formula  symmetry  case  theory  remark  IP [eV]
K₃Mo₂O₈(021̄) surface  P1̄  -  ML-r²SCAN  -  6.08
CsLiFeS₂(110) surface  Cmme  -  ML-r²SCAN+rVV10  -  2.24
SrCa2N2  P-3m1  (10-11) surface  ML-r²SCAN+rVV10  -  2.33
CoZrF7  P21/c  (20-1) surface  ML-r²SCAN  -  9.47
Tm3Sc3O7F4  P42/mmc  (101) surface  ML-r²SCAN  4f levels left out  6.24
CuAl₂AsSe₂(001) surface  I4̄m2  -  ML-r²SCAN+rVV10  -  5.14
SrMg₂P₂(101̄2) surface  P3̄m1  -  ML-r²SCAN  -  4.02
NaAlSe₂(110) surface  I4̄2d  -  ML-r²SCAN  -  5.91
Ba₁₅MoH₁₈O₉(112̄) surface  P2₁/c  -  ML-r²SCAN  -  3.45
β-ScO(OH)  -  (010) facet  ML-r²SCAN  -  5.41
Al₂NiO₅(010) surface  P1̄  -  ML-r²SCAN+rVV10  -  7.21
BeSi₃As₂(301) surface  Pmna  -  ML-r²SCAN+rVV10  -  5.11